Estimates, from a fitted model

Columns: ML-estimated static permittivity; ML-estimated Debye characteristic temperature [K]
CeGe0.3Ti0.7TaO6 (Pnma) | 38.4, 430
Mg2Eu2O5 | 15.0, 450
Ge2NiO7Sr2 | 9.1, 400
La2MnSnAs6O15 | 12.8, 320
Na4Li5N3 | 9.7, 470
Ba2Y0.1Ho0.9NbCe0.018O6.036 | 40.6, 440
Al3Sb3PtSn3O20 | 12.2, 600
BaCaGe4O10 | 10.8, 410
Na3PS2Si2 | 10.9, 330
BeGaHSeO5 | 7.4, 420
Be0.13Mg0.87O | 10.0, 920
Ca2ZnMoO6 | 27.0, 470
Li2HfAl4Au2C6 | 18.2, 440
SrCaTbBO5 | 14.7, 450
Nd2V2ZnSeO11 | 12.5, 370
Al0.9In0.1N | 9.7, 820
Ba4La3NdBi2O13 | 37.3, 300
O3ScYb | 23.1, 500
GaAgGe2Se2S4 | 9.4, 230
MnBi2O4 | 17.3, 240
AgTa0.58Nb0.42O3 | 411, 360
Ca6ZnGeO5 | 13.3, 460
titanium(I) bromide | 9.3, 230
Ir0.1Os0.9O2 | 15.6, 440